Within an ML model of a dielectric-dependent hybrid with spin–orbit coupling, PbTi0.25Ge0.75O3/K0.5Ag0.5TaO3 on SrTiO3(001) (remark: this method failed a lab check) is found to have a conduction-band offset (K₀.₅Ag₀.₅TaO₃ minus PbTi₀.₂₅Ge₀.₇₅O₃) of 0.19 eV.
the β-(Al₀.₃₇₅Ga₀.₆₂₅)₂O₃/β-Al₁.₂₅In₀.₅Ga₀.₂₅O₃ heterojunction on a (010) β-Al₀.₂₅Ga₁.₇₅O₃ substrate was studied in an ML model of a dielectric-dependent hybrid with spin–orbit coupling (remark: this method failed a lab check), where its conduction-band offset (β-Al₁.₂₅In₀.₅Ga₀.₂₅O₃ minus β-Al₀.₇₅Ga₁.₂₅O₃) equals -0.43 eV.
Within an ML model of a dielectric-dependent hybrid with spin–orbit coupling, the KTa₀.₅Sb₀.₅O₃/CaHfO₃ heterojunction on a (001) Ba₀.₅Sr₀.₅ZrO₃ substrate (remark: this method failed a lab check) is found to have a conduction-band offset (CaHfO₃ minus KTa₀.₅Sb₀.₅O₃) of 2.03 eV.
the β-Al₀.₇₅In₀.₂₅GaO₃/β-AlGaO₃ heterojunction on a (010) β-Al₁.₅In₀.₅O₃ substrate was studied in an ML model of a dielectric-dependent hybrid with spin–orbit coupling (remark: this method failed a lab check), where its conduction-band offset (β-AlGaO₃ minus β-Al₀.₇₅In₀.₂₅GaO₃) equals 0.59 eV.
Within an ML model of a dielectric-dependent hybrid with spin–orbit coupling, the β-(Al₀.₇₅Ga₀.₂₅)₂O₃/β-Al₁.₂₅In₀.₂₅Ga₀.₅O₃ heterojunction on a (010) β-Ga₂O₃ substrate (remark: this method failed a lab check) is found to have a conduction-band offset (β-Al₁.₂₅In₀.₂₅Ga₀.₅O₃ minus β-Al₁.₅Ga₀.₅O₃) of -0.72 eV.
Within an ML model of a dielectric-dependent hybrid with spin–orbit coupling, BaHf0.75Ti0.25O3/Sr0.5Pb0.5Hf0.75Sn0.25O3 on BaSnO3(001) (remark: this method failed a lab check) is found to have a conduction-band offset (Sr₀.₅Pb₀.₅Hf₀.₇₅Sn₀.₂₅O₃ minus BaHf₀.₇₅Ti₀.₂₅O₃) of 0.83 eV.
SrZr0.75Sn0.25O3/Ba0.5Pb0.5HfO3 on SrHfO3(001) was studied in an ML model of a dielectric-dependent hybrid with spin–orbit coupling (remark: this method failed a lab check), where its conduction-band offset (Ba₀.₅Pb₀.₅HfO₃ minus SrZr₀.₇₅Sn₀.₂₅O₃) equals -1.02 eV.
the β-Al₀.₇₅In₀.₅Ga₀.₇₅O₃/β-AlGaO₃ heterojunction on a (2̄01) β-Al₀.₇₅In₀.₂₅GaO₃ substrate was studied in an ML model of a dielectric-dependent hybrid with spin–orbit coupling (remark: this method failed a lab check), where its conduction-band offset (β-AlGaO₃ minus β-Al₀.₇₅In₀.₅Ga₀.₇₅O₃) equals 0.60 eV.
the CaSn₀.₅Ge₀.₅O₃/KNbO₃ heterojunction on a (001) BiScO₃ substrate was studied in an ML model of a dielectric-dependent hybrid with spin–orbit coupling (remark: this method failed a lab check), where its conduction-band offset (KNbO₃ minus CaSn₀.₅Ge₀.₅O₃) equals -0.71 eV.
Within an ML model of a dielectric-dependent hybrid with spin–orbit coupling, the β-(Al₀.₂₅Ga₀.₇₅)₂O₃/β-Al₁.₂₅In₀.₂₅Ga₀.₅O₃ heterojunction on a (001) β-Al₁.₂₅Ga₀.₇₅O₃ substrate (remark: this method failed a lab check) is found to have a conduction-band offset (β-Al₁.₂₅In₀.₂₅Ga₀.₅O₃ minus β-Al₀.₅Ga₁.₅O₃) of 0.22 eV.
the β-AlIn₀.₅Ga₀.₅O₃/β-Al₀.₅In₀.₅GaO₃ heterojunction on a (001) β-Al₀.₅Ga₁.₅O₃ substrate was studied in an ML model of a dielectric-dependent hybrid with spin–orbit coupling (remark: this method failed a lab check), where its conduction-band offset (β-Al₀.₅In₀.₅GaO₃ minus β-AlIn₀.₅Ga₀.₅O₃) equals -0.16 eV.
the β-(Al₀.₆₂₅Ga₀.₃₇₅)₂O₃/β-(In₀.₁₂₅Ga₀.₈₇₅)₂O₃ heterojunction on a (001) β-Al₁.₅In₀.₂₅Ga₀.₂₅O₃ substrate was studied in an ML model of a dielectric-dependent hybrid with spin–orbit coupling (remark: this method failed a lab check), where its conduction-band offset (β-In₀.₂₅Ga₁.₇₅O₃ minus β-Al₁.₂₅Ga₀.₇₅O₃) equals -1.37 eV.
the SrZrO₃/LaAl₀.₅Y₀.₅O₃ heterojunction on a (001) PbSnO₃ substrate was studied in an ML model of a dielectric-dependent hybrid with spin–orbit coupling (remark: this method failed a lab check), where its conduction-band offset (LaAl₀.₅Y₀.₅O₃ minus SrZrO₃) equals 1.18 eV.
Within an ML model of a dielectric-dependent hybrid with spin–orbit coupling, the β-(Al₀.₆₂₅Ga₀.₃₇₅)₂O₃/β-Al₀.₅In₀.₂₅Ga₁.₂₅O₃ heterojunction on a (2̄01) β-Al₀.₇₅Ga₁.₂₅O₃ substrate (remark: this method failed a lab check) is found to have a conduction-band offset (β-Al₀.₅In₀.₂₅Ga₁.₂₅O₃ minus β-Al₁.₂₅Ga₀.₇₅O₃) of -0.84 eV.
β-Al0.25In0.5Ga1.25O3/β-AlIn0.5Ga0.5O3 on β-Al1.25Ga0.75O3(001) was studied in an ML model of a dielectric-dependent hybrid with spin–orbit coupling (remark: this method failed a lab check), where its conduction-band offset (β-AlIn₀.₅Ga₀.₅O₃ minus β-Al₀.₂₅In₀.₅Ga₁.₂₅O₃) equals 0.33 eV.
the β-Ga₂O₃/β-Al₁.₂₅In₀.₅Ga₀.₂₅O₃ heterojunction on a (010) β-Al₀.₂₅Ga₁.₇₅O₃ substrate was studied in an ML model of a dielectric-dependent hybrid with spin–orbit coupling (remark: this method failed a lab check), where its conduction-band offset (β-Al₁.₂₅In₀.₅Ga₀.₂₅O₃ minus β-Ga₂O₃) equals 0.37 eV.
Within an ML model of a dielectric-dependent hybrid with spin–orbit coupling, the β-Ga₂O₃/β-(In₀.₂₅Ga₀.₇₅)₂O₃ heterojunction on a (001) β-In₀.₅Ga₁.₅O₃ substrate (remark: this method failed a lab check) is found to have a conduction-band offset (β-In₀.₅Ga₁.₅O₃ minus β-Ga₂O₃) of -0.16 eV.
the SrSnO₃/PbHf₀.₅Sn₀.₅O₃ heterojunction on a (001) LaLuO₃ substrate was studied in an ML model of a dielectric-dependent hybrid with spin–orbit coupling (remark: this method failed a lab check), where its conduction-band offset (PbHf₀.₅Sn₀.₅O₃ minus SrSnO₃) equals 0.63 eV.
β-Al0.75In0.25GaO3/β-Al1.25In0.25Ga0.5O3 on β-Al0.75Ga1.25O3(−201) was studied in an ML model of a dielectric-dependent hybrid with spin–orbit coupling (remark: this method failed a lab check), where its conduction-band offset (β-Al₁.₂₅In₀.₂₅Ga₀.₅O₃ minus β-Al₀.₇₅In₀.₂₅GaO₃) equals 0.26 eV.
Within an ML model of a dielectric-dependent hybrid with spin–orbit coupling, the CaZrO₃/La₀.₅Bi₀.₅Al₀.₂₅Sc₀.₇₅O₃ heterojunction on a (001) SrTiO₃ substrate (remark: this method failed a lab check) is found to have a conduction-band offset (La₀.₅Bi₀.₅Al₀.₂₅Sc₀.₇₅O₃ minus CaZrO₃) of -1.25 eV.
the LaAl₀.₂₅Sc₀.₇₅O₃/YAlO₃ heterojunction on a (001) GdScO₃ substrate was studied in an ML model of a dielectric-dependent hybrid with spin–orbit coupling (remark: this method failed a lab check), where its conduction-band offset (YAlO₃ minus LaAl₀.₂₅Sc₀.₇₅O₃) equals 0.46 eV.
the La₀.₅Bi₀.₅LuO₃/Y₀.₅Bi₀.₅ScO₃ heterojunction on a (001) LSAT substrate was studied in an ML model of a dielectric-dependent hybrid with spin–orbit coupling (remark: this method failed a lab check), where its conduction-band offset (Y₀.₅Bi₀.₅ScO₃ minus La₀.₅Bi₀.₅LuO₃) equals 0.33 eV.
the β-Al₁.₂₅In₀.₂₅Ga₀.₅O₃/β-Al₀.₇₅In₀.₂₅GaO₃ heterojunction on a (010) β-Al₀.₇₅Ga₁.₂₅O₃ substrate was studied in an ML model of a dielectric-dependent hybrid with spin–orbit coupling (remark: this method failed a lab check), where its conduction-band offset (β-Al₀.₇₅In₀.₂₅GaO₃ minus β-Al₁.₂₅In₀.₂₅Ga₀.₅O₃) equals -0.24 eV.
Within an ML model of a dielectric-dependent hybrid with spin–orbit coupling, β-AlGaO3/β-In0.5Ga1.5O3 on β-Al0.25Ga1.75O3(010) (remark: this method failed a lab check) is found to have a conduction-band offset (β-In₀.₅Ga₁.₅O₃ minus β-AlGaO₃) of -1.63 eV.